Estimates, from a fitted model

ML-estimated energy of formation [eV/atom]:
Cu$_{0.92}$Co$_{2.03}$Ni$_{0.04}$S$_4$: -0.51
ZnCl$_2$O$_6$: -0.42
ScIr$_3$: -0.62
FeSeO$_4$: -1.18
Na$_2$SbBr$_3$Cl$_2$: -1.32
BeTeO$_4$: -1.75
CrCu$_3$S$_4$: -0.47
TmTe$_9$As$_7$: -0.26
TlCuTe$_2$: -0.16
Al$_{14}$Se$_{20}$S: -1.17
NaAl: -0.06
Pm$_2$S$_3$: -2.36
LuBr$_3$: -2.12
Ni5SiB2: -0.41
SrBr$_2$(H$_2$O)$_2$: -1.55
CeGeO4 (I41/amd): -2.83
PdCl2O8: -0.23
La$_2$ZrSnO$_7$ (Fd$\bar{3}$m): -3.37
Al4Yb: -0.29
Ni3S6Te: -0.36
Pb$_2$SeO$_5$: -1.12
Ni$_3$O$_2$ (Pnma): -0.86
V$_{0.9}$Ag$_{0.1}$F$_2$: -2.97
Hg3WO6: -1.17